Machine-learning estimates, not calculations

According to surrogate hybrid DFT (HSE06), a complex of iron at an interstitial site and carbon at an interstitial site (Feᵢ–Cᵢ) in θ-Al₂O₃ has a pairing energy (energy released on pairing) for (Cᵢ-Feᵢ)⁺² formed from Cᵢ⁺¹ + Feᵢ⁺¹ of 0.34 eV.